crystal; symmetry; theory; energy change from FM to the most stable non-FM ordering [meV per magnetic atom]
La3Mo14O30; P1; ML-r²SCAN+U; -36
monoclinic Cs2 Cu3 O4; C2/m, No. 12; ML-r²SCAN+U; -24